Crystal & Space group & Theory & Static dielectric constant κ \\
\hline
Cs3KRu4N16 & Cmcm & ML-PBEsol+U & 10.0 \\